ZnGa4As4S (Cm)
functional: ML-DFT (r2SCAN)
energy of formation: -0.53 eV/atom

cubic CuI(110)/rhombohedral CdCN2(01-12) junction
functional: ML-r²SCAN+rVV10 with HSE06 band edges
valence offset (film less substrate): 0.99 eV

crystalline Zr3HfC4/SiO2 gate stack
functional: ML-DFT (r2SCAN)
remark: a learned potential made the glass
unrelaxed work of separation: 1.08 J/m²

In3AlCl6 (Cmc2_1), (010) face
functional: ML-DFT (r2SCAN)
ionization energy: 5.93 eV

K6Mg3Ge3Te8S4 (I-42m)
functional: ML-r²SCAN+rVV10
predicted band gap: 1.50 eV

amorphous yttrium barium oxynitride (Ba/(Y+Ba) = 0.21, N/(N+O) = 0.71)
functional: ML-r²SCAN+rVV10
remark: a learned potential made the glass
Young's modulus: 72 GPa

BaNb2O4 (Cmm2)
functional: ML-DFT (r2SCAN)
hole mass: 0.58 m_e

bcc W(110) on a trigonal Nd2O2Se(01-11) substrate
functional: ML-r²SCAN+rVV10 with HSE06 band edges
remark: this method failed a lab check; 4f levels left out
electron barrier: 0.90 eV

SrGeF4 (P4/nmm)
functional: ML-r²SCAN+rVV10
mean electron mass: 0.78 m_e

NiPt3B (C2/m)
functional: ML-r²SCAN, quasi-harmonic to first order
mean linear thermal expansion at 300 K by r2SCAN: 9.5 10⁻⁶/K

La3HfTi2Fe3Hg3O18 (P-1)
functional: ML-r²SCANh
energy of formation: -2.50 eV/atom

CaCd2 (Imma), (001) surface
functional: ML-DFT (r2SCAN)
surface energy: 0.78 J/m2

YbMnBO5 (P2_1/c)
functional: ML-r²SCAN+U
predicted band gap: 0.73 eV

KPb3SiSe4Cl3 (P63), (11-20) surface
functional: ML-DFT (r2SCAN)
surface energy: 0.21 J/m2

Mg19Al2GeB12O14 (P-6m2)
functional: ML-DFT (r2SCAN)
energy of formation: -1.82 eV/atom

monolayer MoSi2N4 on PtTe
functional: ML-r²SCAN+rVV10 with HSE06 band edges
remark: this method failed a lab check
electron barrier: 1.08 eV

CuZn3InS5 (C222_1), carriers: holes
functional: ML-HSE06 with spin-orbit coupling where it matters, averaged at 300 K, over all directions
mean hole mass in HSE06: 1.19 mₑ

Pt2Be2Mo (I4/mmm), (001) face
functional: ML-RPBE
adsorption energy of NH2 by RPBE: -0.07 eV

amorphous Nb0.92Hf0.08O2.46
functional: ML-r²SCAN+rVV10
remark: a learned potential made the glass
formation energy: -2.91 eV/atom

Cs2NaSbTe3 (P2_13)
functional: ML-hybrid DFT (HSE06)
energy of formation: -0.87 eV/atom

marcasite-type CuSe2(010) on an orthorhombic K2PtS2(011) substrate, fit 2
functional: ML-r²SCAN+rVV10
remark: this method failed a lab check
work of separation: 0.42 J/m²

Ti5Al3 (I4/mcm), (111) surface
functional: ML-RPBE
adsorption energy of OH by RPBE: -2.14 eV

In0.8125Ga0.1875As/ZnTe on GaAs0.125Sb0.875(001)
functional: ML-HSE06 + spin-orbit coupling
remark: this method failed a lab check
hole barrier from the first layer into the second: 0.09 eV

tantalum (Im-3m), dilute Pd solute
functional: ML-DFT (r2SCAN)
heat of solution from its element: -0.74 eV

cubic Co2MnSi(110) on a β-TeO3(01-12) substrate
functional: ML-r²SCAN+rVV10 with HSE06 band edges
remark: this method failed a lab check
electron barrier: -0.08 eV

Sr2PdZn4Si3 (P41212), (100) surface
functional: an ML model of the study of adsorption in HSE06+D4 (starting from r²SCAN's structures)
adsorption energy of H by HSE06+D4: -0.50 eV

Cs2ZnSn (I4_1/amd)
functional: ML-DFT (r2SCAN)
static permittivity: 13.5

IrSn2 (Fm-3m), Ir and Sn on each other's sites, charge: 0
functional: ML-DFT (r2SCAN)
energy to exchange two nearby atoms: 2.79 eV

K6Te2Se (Immm)
functional: ML-r²SCAN+rVV10
hole mass: 8.0 m_e

niobium monoxide-structured NbO(110)–Ag(111) interface
functional: ML-r²SCAN+rVV10
remark: this method failed a lab check
work of separation: 2.08 J/m²

AlB7 (Imma), (110) face, from the bulk band edges
functional: ML-hybrid DFT (HSE06)
ionization energy: 5.18 eV

Fe0.46Co0.15Si0.13P0.26 glass
functional: ML-DFT (r2SCAN)
remark: a learned potential made the glass; the modulus is about 15% above a fully relaxed glass's
Young's modulus: 167 GPa